Machine-learning estimates for possibly hypothetical materials:

Q: What does ML-r²SCAN give for the (111) surface of NdErTl6Se6 in P1 (remark: 4f levels left out)?
A: The ionization energy is 4.5 eV.

Q: What does ML-r²SCAN+U give for a monoclinic Ca2NiSO6(011) slab in P2_1/c?
A: The ionization energy is 5.4 eV.

Q: What does ML-r²SCAN give for a benitoite-type BaSnSi3O9(0001) slab?
A: The ionization energy is 4.1 eV.

Task: estimate the ML-r²SCAN+U+rVV10 result for the (201) surface of CoNb2O6 in C2/m.
Answer: ionization energy 7.2 eV

Task: estimate the ML-r²SCAN result for a cubic BaTaF7(110) slab in Pa-3.
Answer: ionization energy 9.5 eV

Q: What does ML-r²SCAN give for a tetragonal Ba2LuCuO4(111) slab in P4/mmm?
A: The ionization energy is 3.3 eV.

Task: estimate the ML-r²SCAN+rVV10 result for the (100) surface of Cs2SnTe4 in C2/c.
Answer: ionization energy 4.4 eV

Task: estimate the ML-r²SCAN+U+rVV10 result for a monoclinic BeSc2SiO6(010) slab in P2_1/c.
Answer: ionization energy 7.0 eV